Calculated results with some random noise added

Formula, Space group, System, Theory, Result
bixbyite Y2O3, -, defect pair of a germanium substitutional on yttrium and a hafnium substitutional on yttrium, approximate DFT-HSE06, pair binding energy for Ge_Y^• + Hf_Y^• ⇌ (Ge_Y–Hf_Y)^•• (positive means attraction) 0.44 eV
β-Ga2O3, C2/m, defect pair of an indium substitutional on gallium and hydrogen at an interstitial site, approximate DFT-HSE06, pair binding energy for E_F at the CBM (positive means attraction) 0.4 eV